Surrogate-model predictions

Calculations on C2/m TaSb2(10-1) on P63/mmc La(0001) with estimated r2SCAN+rVV10 yield a work of interfacial separation of 2.4 J m⁻².